Approximate values from a learned model for possibly hypothetical materials

ML-HSE06 hybrid DFT predicts that gallium-site germanium (Ge_Ga) in tetragonal AgGaSe2 (I-42d, #122) (remark: further charges may be stable) has a (+/0) donor level above the valence band of 1.35 eV.
ML-r²SCAN with HSE06 band edges gives hydrogen in an interstitial position (H_i) in monoclinic RhSbAs (P21/c, #14) (remark: further charges may be stable) a (+/0) donor level above the valence band of 0.51 eV.
ML-r²SCAN with HSE06 band edges predicts that oxygen-site chlorine (Cl_O) in tetragonal Zr3TiO8 (I-42m, #121) (remark: further charges may be stable) has a (+/0) donor level above the valence band of 4.26 eV.
ML-r²SCAN with HSE06 band edges gives F on O's site in SrO2 (C2/c) (remark: further charges may be stable) a (+/0) donor level above the valence band of 1.16 eV.
ML-r²SCAN with HSE06 band edges predicts that a missing oxygen atom (v_O) in rhombohedral Fe2O3 (R-3c, #167) (remark: further charges may be stable) has a (+/0) donor level above the valence band of 2.33 eV.
ML-HSE06 hybrid DFT predicts that Sn on In's site in Sr3In2P4 (Pnnm) (remark: further charges may be stable) has a (+/0) donor level above the valence band of 1.32 eV.
ML-r²SCAN with HSE06 band edges predicts that fluorine-site oxygen (O_F) in rhombohedral ZnPtF6 (R-3, #148) (remark: further charges may be stable) has a (+/0) donor level above the valence band of 0.71 eV.
ML-r²SCAN+rVV10 with HSE06 band edges gives Te on Mg's site in NaMg2GaTe4 (C2/m) (remark: further charges may be stable) a (+/0) donor level above the valence band of 0.60 eV.